Machine-learning estimates, not calculations

{"formula": "hexagonal La2O3", "sg": "No. 164", "case": "P_La–Sr_La complex", "xc": "estimated HSE06", "association energy (positive means attraction) for neutral defects [eV]": 2.95}
{"formula": "c-Si", "case": "substitutional Ga dopant complexed with vanadium in an interstitial position", "xc": "ML-estimated HSE06", "association energy (positive means attraction) for Fermi level at the valence band maximum [eV]": 1.1}
{"formula": "tetragonal SrTiO3", "sg": "I4/mcm", "case": "C on Ti's site next to Mg on Sr's site", "xc": "ML-predicted HSE06", "association energy (positive means attraction) for Fermi level at the host's own trapped hole's level [eV]": 0.33}
{"formula": "Ge-I", "case": "Cl_Ge–Cl_Ge complex", "xc": "surrogate HSE06", "association energy (positive means attraction) for neutral defects [eV]": 2.29}
{"formula": "Si2N2O", "sg": "Cmc21", "case": "S on O's site next to a vacancy of Si", "xc": "ML-HSE06", "association energy (positive means attraction) for S_O^0 + V_Si^0 -> (S_O–V_Si)^0 [eV]": 4.85}
{"formula": "beta-Ga2O3", "sg": "C2/m", "case": "F on O's site next to interstitial vanadium (V, which isn't a vacancy)", "xc": "ML-estimated HSE06", "association energy (positive means attraction) for F_O^+ + vanadium_i^2+ -> (F_O–vanadium_i)^3+ [eV]": -0.76}
{"formula": "sphalerite-type CdTe", "case": "Ag_Cd–Br_Te complex", "xc": "ML-estimated HSE06", "association energy (positive means attraction) for neutral defects [eV]": 1.9}
{"formula": "wurtzite BeO", "sg": "No. 186", "case": "As_O–Sr_Be complex", "xc": "ML-HSE06", "association energy (positive means attraction) for As_O^- + Sr_Be^2- -> (As_O–Sr_Be)^3- [eV]": 0.45}